Approximate values: calculated results with some random noise added.

We consider Mg on Hf's site next to Ta on Hf's site in HfZrO4 (Pc, an ordered alloy), for which the approximate DFT-HSE06 binding energy (positive if they attract) (Mg_Hf(-2) + Ta_Hf(0) → Mg_Hf–Ta_Hf(-2)) is 0.1 eV.
Entry for Si on Y's site next to Si on Y's site in cubic Y2O3 (Ia-3): approximate DFT-HSE06 binding energy (positive if they attract) (Fermi level at mid-gap) = 0.3 eV.
For the complex formed by a Ta dopant on a Zr site and an Y dopant on a Zr site in baddeleyite (ZrO2), approximate DFT-r2SCAN gives the binding energy (positive if they attract) (Ta_Zr(0) + Y_Zr(-1) → Ta_Zr–Y_Zr(-1)) as 0.3 eV.
Applied to Ga on Si's site next to interstitial Co in diamond cubic Si (Fd-3m), approximate DFT-HSE06 gives the binding energy (positive if they attract) (Fermi level at the valence band's top) as 0.9 eV.
The approximate DFT-HSE06 binding energy (positive if they attract) (La_Hf(-1) + Sr_Hf(0) → La_Hf–Sr_Hf(-1)) for the complex formed by a La dopant on a Hf site and a Sr dopant on a Hf site in ferroelectric orthorhombic HfO2 is 0.1 eV.
Note that the approximate PBE0 binding energy (positive if they attract) (Al_Ge(+1) + Si_Ge(0) → Al_Ge–Si_Ge(+1)) for the complex formed by an Al dopant on a Ge site and a Si dopant on a Ge site in α-quartz GeO2 is about 0.2 eV.
Note on the complex formed by a B dopant on a C site and an interstitial F atom in 4H-SiC (#186): binding energy (positive if they attract) (B_C(-1) + F_i(-1) → B_C–F_i(-2)) with approximate DFT-r2SCAN is about -0.24 eV.
Property: binding energy (positive if they attract) (Fermi level at the conduction band's bottom); system: the complex formed by an In dopant on a Hf site and a Ti dopant on a Hf site in m-HfO2; approximate DFT-HSE06 value: about 0.21 eV.
The value we adopt for the approximate DFT-HSE06 binding energy (positive if they attract) (Fermi level at the conduction band's bottom) of the complex formed by a substitutional Mg atom and a substitutional P atom in C (#227) is about 0.84 eV.
Estimated binding energy (positive if they attract) (Fermi level at the conduction band's bottom) for the complex formed by a substitutional C atom and an interstitial N atom in diamond cubic Si (approximate DFT-HSE06): 1.19 eV.
In the approximate DFT-HSE06 description of the complex formed by an O-site vacancy and an O-site vacancy in β-Ga2O3, the binding energy (positive if they attract) (v_O(0) + v_O(0) → v_O–v_O(0)) is about 0.3 eV.
Question: For the complex formed by a La dopant on a Zr site and a Si dopant on a Zr site in m-ZrO2 (remark: the host may rearrange around La_Zr–Si_Zr(+2); the host may rearrange around La_Zr(+1)), what is the binding energy (positive if they attract) (La_Zr(+1) + Si_Zr(+1) → La_Zr–Si_Zr(+2)) in approximate DFT-HSE06? Answer: about 0.74 eV.
The table lists the approximate DFT-HSE06 binding energy (positive if they attract) (Fermi level at the conduction band's bottom) for the complex formed by a N dopant on an O site and a Sc dopant on a Mg site in MgO (#225) as about 1.1 eV.
